NaH36C24N5O10 [P1] by ML-r²SCAN+rVV10 => electron effective mass along c 8.2 m_e
BeGeOS2 [P212121] by ML-r2SCAN meta-GGA => Debye temperature θD 444 K
Pd8Si2S [C2/m] by ML-r2SCAN meta-GGA => Q_LSP (−ε′/ε″) at 633 nm 0.09
NiYFeO4 [Pnma] by ML-r²SCAN+U shifted to the HSE06 gap => index of refraction along c at a wavelength of 589 nm 2.19
V2CuSb5 [Cmcm] by ML-r²SCAN+rVV10 => interband contribution to ε2 at 1.5 eV 29.2
YFeNi2S3 [Pm] by ML-r²SCAN+rVV10 => interband contribution to ε2 at 2 eV 14.2
Li8CoO6 [P6_3cm] by ML-r²SCAN+U => pressure coefficient of the band gap dE_g/dP -12 meV/GPa
AgZnInS3 [Cm], T/K = 300 by ML-r²SCAN+rVV10 => median MFP of heat-carrying phonons 28.0 nm
CaZnAu4In2 [R-3m] by ML-r2SCAN meta-GGA => R at λ = 650 nm 73.2 %
CuYTe2 [I-42m] by ML-r²SCAN+rVV10 shifted to the HSE06 gap => n(589 nm) 3.78
C18H12AgS12 [P-1] by ML-r²SCAN+rVV10 => Fermi velocity vF (rms) 1.83 ×10⁵ m/s
cesium tetragermanate [C2/m] by ML-r2SCAN meta-GGA => estimated direct gap Eg,dir with spin-orbit coupling included 3.88 eV